Rough figures, taken from calculations and perturbed at random

approximate r2SCAN run on In2O3 [Ia-3], Zn migration by the vacancy mechanism, bixbyite, on In's site, paired with a vacancy of In, charge -4 (remark: The guest and the vacancy have formal charges of one sign, so they may repel, and be kept together only by the definition) finished: migration barrier (in all three dimensions) = 1.69 eV
approximate r2SCAN run on zinc-blende GaAs, vacancy-mediated Se diffusion on the As sublattice, q=+2 (remark: The guest and the vacancy have formal charges of one sign, so they may repel, and be kept together only by the definition) finished: migration barrier (in all three dimensions) = 2.47 eV
approximate r2SCAN run on zinc-blende ZnTe, Ta hopping between interstitial positions, q=+2, unpaired electrons: 3 (remark: The search reached its limit of time before it had tried every likely hop, so a lower path is likelier than usual; If the spin changes on the way, to 1 unpaired electrons, the barrier in r2SCAN could be as low as 1.74 eV) finished: migration barrier (in all three dimensions) = 1.64 eV
approximate HSE06 run on AlAs [F-43m], O migration by the interstitial mechanism, zinc-blende, charge 0 (remark: The program warned of excitonic_instability at the lowest form or on the highest hop, so an electronic state may not be the lowest) finished: migration barrier (in all three dimensions) = 1.75 eV
approximate r2SCAN run on β-Si₃N₄, Ti hopping between interstitial positions, q=+2, unpaired electrons: 2 finished: migration barrier (along [0 0 1]) = 1.34 eV
approximate HSE06 run on hexagonal La₂O₃, Al hopping between interstitial positions, q=+1 (remark: The lowest form's or the saddle's largest moves, in the smaller cell and then in HSE06, add up to over 0.8 Å, so HSE06's value is less sure) finished: migration barrier (within the (0 0 1) plane) = 0.87 eV
approximate r2SCAN run on polar orthorhombic HfO₂, Mn hopping between interstitial positions, q=+3, unpaired electrons: 4 (remark: r2SCAN's barrier changed by +0.44 eV from the smaller supercell to the larger, so it may not be converged in the cell's size) finished: migration barrier (along [0 0 1]) = 2.34 eV
approximate r2SCAN run on TiO2 [I41/amd], Li migration by the interstitial mechanism, anatase, charge +1 finished: migration barrier (in all three dimensions) = 0.59 eV